Machine-learning estimates, not calculations

## CoAl(110) on W-ended WC(0001) (tungsten carbide structure)
estimated r2SCAN+rVV10 results
remark: this method has passed no lab check, and failed one on pairs that react
work of separation: 4.86 J/m²

## P63/mmc Nb4AlC3(0001) on P4/mmm TaRu(110)
estimated r2SCAN+rVV10 results
work of separation: 5.03 J/m²

## SrHg (111) on CoGe (100)
estimated r2SCAN+rVV10 results
work of separation: 1.92 J/m²

## Ir (111) on Zr₂Se (100)
estimated r2SCAN+rVV10 results
work of separation: 3.28 J/m²

## NiSi₂ (110) on LiNbO₃ (112̄0)
estimated r2SCAN+rVV10 results
remark: this method failed a lab check: work of separation
work of separation: 1.18 J/m²

## P-6m2 WN(10-10) on R-3m NaErS2(0001)
estimated r2SCAN+rVV10 results
remark: this method failed a lab check: work of separation
work of separation: 0.4 J/m²

## Ni₃Sn₄ (201̄) on Y₂C (0001)
estimated r2SCAN+rVV10 results
work of separation: 2.67 J/m²

## I41/a CaMoO4(112) on P41212 SiO2(001)
estimated r2SCAN+rVV10 results
work of separation: 1.85 J/m²